Machine-learning estimates, not calculations

When interstitial K diffusion in CaF2 (Fm-3m) (fluorite-type, charge +1) is calculated with surrogate r2SCAN, the migration barrier is 2 eV. When a N atom occupying a Ge site paired with S at a Si site in zinc-blende SiGe (F-43m) (an ordered alloy) is calculated with ML-predicted HSE06 (remark: shallow levels aren't counted), the +1/0 thermodynamic level below the CBM is 0.18 eV. When the first-neighbour pair formed by the Na-on-Si substitution and one O atom in an interstitial position in α-quartz SiO2 is calculated with ML-estimated HSE06, the binding energy (positive if they attract) (Na_Si(-1) + O_i(0) → Na_Si–O_i(-1)) is 2.96 eV. When Mg substituting for Hf paired with a missing Zr atom in Hf0.5Zr0.5O2 in hafnia's polar orthorhombic form, with Hf and Zr in alternate (001) planes is calculated with ML-predicted HSE06 (remark: shallow levels aren't counted), the -4/-6 level relative to the VBM is 2.38 eV.